Machine-learning estimates, not calculations

Within surrogate r²SCAN+rVV10, orthorhombic Fe3Al2Si4(010) on a rhombohedral As(0001) substrate is found to have a work of interfacial separation of 1.8 J/m2.
Within surrogate r²SCAN+rVV10, monoclinic Pt3Si(10-1) on a cubic CaS(100) substrate (remark: this method failed a lab check: work of separation) is found to have a work of interfacial separation of 1.4 J/m2.
Fd-3m LaRh2(110) on Cmcm Gd3NbO7(100) was studied in surrogate r²SCAN+rVV10 (remark: this method failed a lab check: work of separation), where its work of interfacial separation equals 2.4 J/m2.
hexagonal CuI(10-10) on a tetragonal K2PdCl4(001) substrate was studied in surrogate r²SCAN+rVV10, where its work of interfacial separation equals 0.2 J/m2.
the Sn(100)/Ti5Si3(10−10) interface was studied in surrogate r²SCAN+rVV10 (remark: this method has passed no lab check, and failed one on pairs that react), where its work of separation (WoS) equals 2 J/m2.
Within surrogate r²SCAN+rVV10, cubic Co2MnAl(100) on a cubic SrTiO3(100) substrate (remark: this method failed a lab check: work of separation) is found to have a work of interfacial separation of 3 J/m2.
Within surrogate r²SCAN+rVV10, rhombohedral Ti8C5(0001) on a cubic PrB6(111) substrate is found to have a work of interfacial separation of 4.1 J/m2.
hexagonal MgB2(10-11) on a cubic Pd(111) substrate was studied in surrogate r²SCAN+rVV10, where its work of interfacial separation equals 3.8 J/m2.
Within surrogate r²SCAN+rVV10, orthorhombic ZrSi2(021) on a cubic CuI(110) substrate (remark: this method failed a lab check: work of separation) is found to have a work of interfacial separation of 0.8 J/m2.
Within surrogate r²SCAN+rVV10, hexagonal LiPd(10-10) on a tetragonal YB4(100) substrate is found to have a work of interfacial separation of 3.2 J/m2.
cubic HoHg(111) on a hexagonal Pt2B(10-10) substrate was studied in surrogate r²SCAN+rVV10, where its work of interfacial separation equals 3.4 J/m2.
Within surrogate r²SCAN+rVV10, orthorhombic LaInO3(001) on a cubic ZnTe(110) substrate is found to have a work of interfacial separation of 1.1 J/m2.
Within surrogate r²SCAN+rVV10, P213 CoSi(111) on I4/mmm Ca4As2O(001) (remark: this method failed a lab check: work of separation) is found to have a work of interfacial separation of 1.7 J/m2.
cubic ScPt(110) on an orthorhombic PtSi(101) substrate was studied in surrogate r²SCAN+rVV10, where its work of interfacial separation equals 3 J/m2.
Within surrogate r²SCAN+rVV10, tetragonal CrO2(100) on a cubic VTc(111) substrate is found to have a work of interfacial separation of 3.2 J/m2.
Within surrogate r²SCAN+rVV10, Im-3m Cr(100) on Im-3m Nb(110) is found to have a work of interfacial separation of 3.4 J/m2.